{"formula": "P4S6", "sg": "P2_1/m, monoclinic", "xc": "ML-r2SCAN+rVV10", "compression modulus [GPa]": 12.9}
{"formula": "Ba4B11O20F", "sg": "Cccm", "xc": "ML-r2SCAN and HSE06", "static dielectric constant κ": 7.1}